These calculated values have been blurred a little, so none is exact

According to approximate HSE06, an extra H atom between lattice sites paired with Te substituting for As at nearest-neighbour distance in In0.5Ga0.5As, with In and Ga in alternate (001) planes (the real alloy is mostly random) (remark: the host may rearrange around Te_As–H_i(0)) has a ε(+2/0) referenced to the valence band edge of 0.2 eV. According to approximate HSE06, the 1NN complex of one C atom in place of a host N atom with O on the N sublattice in 2H-AlN has a thermodynamic +1/0 level above the valence band of 0.81 eV. According to approximate HSE06, Sr substituting for Hf in monoclinic HfO2 (remark: the host may rearrange around Sr_Hf(0)) has a position of the 0/-2 level above the VBM of 1.24 eV. At the approximate HSE06 level, a vacancy of C next to a vacancy of C in 3C-SiC [F-43m] shows a transition level above valence band (+4/+3) of 0.43 eV. At the approximate HSE06 level, Si on As's site next to a vacancy of B in zinc-blende BAs (remark: at or just beyond a band edge in HSE06) shows a E(+1/0) − E_VBM of 0.15 eV. At the approximate HSE06 level, substitutional W on the Hf sublattice beside a N_O substitution in HfZrO4 [Pc] (an ordered alloy) (remark: a level of N_O–W_Hf may be missing) shows a transition level above valence band (+3/+1) of 1.12 eV. At the approximate HSE06 level, the nearest-neighbour pair of the C_N substitutional defect and the B_Ga substitutional defect in wurtzite GaN (remark: B_Ga–C_N(+4) has rearranged away from the named sites; B_Ga–C_N(+3) has rearranged away from the named sites) shows a location of ε(+4/+3) above the valence band edge of 0.01 eV. According to approximate HSE06, the N_O-V_La pair in rhombohedral LaAlO3 has a -3/-4 ionization level above the VBM of 2.62 eV. At the approximate HSE06 level, the Cl_O substitutional defect directly beside S occupying one O site in β-Ga2O3 shows a transition level above valence band (+3/+1) of 1.59 eV. According to approximate HSE06, a N atom occupying an O site in hexagonal La2O3 (remark: the host may rearrange around N_O(+5); N_O(+5) may not be converged; N_O(+4) may not be converged) has an energy of the +5/+4 transition above the valence band top of 1.03 eV. According to approximate HSE06, a vacancy of Ga next to interstitial H in GaSb-I has a ε(-1/-2) above the valence band maximum of -0.25 eV. At the approximate HSE06 level, Zr at a Si site next to a vacancy on the Si site in alpha-quartz SiO2 (remark: Zr_Si–v_Si(-2) can rearrange into a lower defect; Zr_Si–v_Si(-2) may not be converged; Zr_Si–v_Si can rearrange into a lower defect) shows a -1/-2 thermodynamic level (from VBM) of 6.17 eV. According to approximate HSE06, the As_Ga-V_Ga complex in zinc-blende GaAs (remark: As_Ga–v_Ga can rearrange into a lower defect) has a ε(-1/-2) above the valence band maximum of 0.83 eV. According to approximate HSE06, an empty As lattice site in the first coordination shell of substitutional C on the As site in zinc-blende AlAs has a position of the 0/-2 level above the VBM of 1.44 eV. According to approximate HSE06, La substituting for Zr and one Sc atom in place of a host Zr atom on neighbouring sites in monoclinic ZrO2 [P21/c] (remark: the host may rearrange around La_Zr–Sc_Zr(0)) has a thermodynamic charge transition level (0/-2) from the valence band of 1.06 eV. According to approximate HSE06, C on P's site next to Cd on In's site in zinc-blende InP [F-43m] (remark: C_P–Cd_In can rearrange into a lower defect) has a -1/-2 level relative to the VBM of 0.46 eV. At the approximate HSE06 level, an empty Ge lattice site and the Sb_Si substitutional defect side by side in zinc-blende SiGe (an ordered alloy) (remark: Sb_Si–v_Ge(0) can rearrange into a lower defect; Sb_Si–v_Ge(-1) can rearrange into a lower defect; Sb_Si–v_Ge can rearrange into a lower defect) shows a transition level for 0/-1 relative to the VBM of 0.04 eV. According to approximate HSE06, F on the O sublattice with the F_O substitutional defect as its nearest neighbour in cubic Y2O3 [Ia-3] has a +2/0 ionization level above the VBM of 4.84 eV. According to approximate HSE06, a niobium atom occupying a molybdenum site next to a V_S vacancy in bulk 2H-MoS2 has a ε(0/-1) referenced to the valence band edge of -0.4 eV. According to approximate HSE06, a single Cu atom replacing Zn next to Si on the Zn sublattice in wurtzite ZnO [P63mc] has a +2/+1 charge-state transition energy above the VBM of 2.62 eV. At the approximate HSE06 level, one N atom in place of a host Si atom and the O interstitial side by side in silicon shows a E(0/-1) − E_VBM of 1.21 eV. According to approximate HSE06, carbon substituting for oxygen paired with lanthanum on the aluminum site in corundum (Al2O3) has a thermodynamic charge transition level (0/-1) from the valence band of 4.67 eV. According to approximate HSE06, Al on the Ge sublattice immediately neighbouring Al substituting for Ge in diamond-cubic Ge [Fd-3m] (remark: Al_Ge–Al_Ge(0) may not be converged) has a ε(0/-1) − E_V of -0.07 eV. At the approximate HSE06 level, a complex of a vacancy on the Zn sublattice and Cl at a site normally held by Te at nearest-neighbour separation in zinc-blende ZnTe shows a E(0/-1) − E_VBM of -0.17 eV.